Output of a DFT surrogate for possibly hypothetical materials

1. MnPd(001) (P4/mmm)/K₂HgO₂(001) (I4/mmm) interface: ML-r2SCAN+rVV10 with HSE06 band edges (remark: this method failed a lab check) hole Schottky barrier 2.07 eV
2. FeZnSn in Pnma: ML-r2SCAN product of bulk resistivity and mean free path (ρ0λ) along the optimal axis 17.0 ×10⁻¹⁶ Ω m²